# A fitted model's guesses for known or invented materials (not calculations)

[ML-r2SCAN] Pt3Hf on amorphous HfSiO4 with 7 O/nm² between them (remark: a learned potential made the glass): rigid work of separation = 2.3 J/m2
[ML-r2SCAN] largely disordered NbTl/a-ZrO2 interface, interfacial oxygen 2 nm⁻² (remark: a learned potential made the glass): rigid work of separation = 2.4 J/m2
[ML-r2SCAN] crystalline NbYC2/a-ZrO2 interface, interfacial oxygen 7 nm⁻² (remark: a learned potential made the glass): rigid work of separation = 3.2 J/m2
[ML-r2SCAN] crystalline Al3Tc/a-Al2O3 interface (remark: a learned potential made the glass): rigid work of separation = 1.7 J/m2
[ML-r2SCAN] crystalline TaWN2/a-ZrO2 interface (remark: a learned potential made the glass): rigid work of separation = 1.4 J/m2
[ML-r2SCAN] Ta3Cr/a-Al2O3 interface (remark: a learned potential made the glass): rigid work of separation = 2.9 J/m2
[ML-r2SCAN] Rh3Al/a-ZrO2 interface, interfacial oxygen 2 nm⁻² (remark: a learned potential made the glass): rigid work of separation = 2.7 J/m2
[ML-r2SCAN] Nb3Ag/a-SiO2 interface (remark: a learned potential made the glass): rigid work of separation = 0.9 J/m2
[ML-r2SCAN] crystalline Ti3Ta/a-HfO2 interface (remark: a learned potential made the glass): rigid work of separation = 4.3 J/m2
[ML-r2SCAN] Ta3Tc/a-ZrO2 interface (remark: a learned potential made the glass): rigid work of separation = 3.6 J/m2
[ML-r2SCAN] V3Bi/a-ZrO2 interface, interfacial oxygen 4.5 nm⁻² (remark: a learned potential made the glass): rigid work of separation = 2.4 J/m2
[ML-r2SCAN] Hf/a-HfSiO4 interface (remark: a learned potential made the glass): rigid work of separation = 3.0 J/m2
[ML-r2SCAN] TaAg/a-Al2O3 interface (remark: a learned potential made the glass): rigid work of separation = 0.8 J/m2
[ML-r2SCAN] Rh on amorphous Al2O3 (remark: a learned potential made the glass): rigid work of separation = 1.4 J/m2
[ML-r2SCAN] BeV/a-ZrO2 interface (remark: a learned potential made the glass): rigid work of separation = 3.4 J/m2
[ML-r2SCAN] Ba3Zr/a-HfSiO4 interface (remark: a learned potential made the glass): rigid work of separation = 2.7 J/m2
[ML-r2SCAN] PtW/a-HfO2 interface (remark: a learned potential made the glass): rigid work of separation = 2.4 J/m2
[ML-r2SCAN] crystalline HfAlN2/a-HfSiO4 interface (remark: a learned potential made the glass): rigid work of separation = 2.4 J/m2
[ML-r2SCAN] Lu3Pb/a-SiO2 interface (remark: a learned potential made the glass): rigid work of separation = 2.1 J/m2
[ML-r2SCAN] crystalline MoSc/a-SiO2 interface (remark: a learned potential made the glass): rigid work of separation = 3.5 J/m2
[ML-r2SCAN] MnW3/a-HfO2 interface (remark: a learned potential made the glass): rigid work of separation = 3.0 J/m2
[ML-r2SCAN] crystalline NbRh on amorphous HfSiO4 with 7 O/nm² between them (remark: a learned potential made the glass): rigid work of separation = 1.9 J/m2
[ML-r2SCAN] ScSi3/a-Al2O3 interface (remark: a learned potential made the glass): rigid work of separation = 1.8 J/m2
[ML-r2SCAN] Sr3Tc on amorphous HfO2 (remark: a learned potential made the glass): rigid work of separation = 2.6 J/m2
[ML-r2SCAN] crystalline InTa/a-ZrO2 interface (remark: a learned potential made the glass): rigid work of separation = 1.9 J/m2
[ML-r2SCAN] largely disordered ScTc/a-HfO2 interface, interfacial oxygen 7 nm⁻² (remark: a learned potential made the glass): rigid work of separation = 4.0 J/m2
[ML-r2SCAN] Tc3Zr on amorphous Al2O3 with 4.5 O/nm² between them (remark: a learned potential made the glass): rigid work of separation = 2.9 J/m2
[ML-r2SCAN] Bi3Si/a-Al2O3 interface (remark: a learned potential made the glass): rigid work of separation = 0.3 J/m2
[ML-r2SCAN] SnTi/a-HfO2 interface, interfacial oxygen 4.5 nm⁻² (remark: a learned potential made the glass): rigid work of separation = 3.1 J/m2
[ML-r2SCAN] Cr3Nb/a-Al2O3 interface, interfacial oxygen 4.5 nm⁻² (remark: a learned potential made the glass): rigid work of separation = 2.2 J/m2
[ML-r2SCAN] Tl/a-HfSiO4 interface (remark: a learned potential made the glass): rigid work of separation = 0.2 J/m2
[ML-r2SCAN] NbPt on amorphous Al2O3 (remark: a learned potential made the glass): rigid work of separation = 2.3 J/m2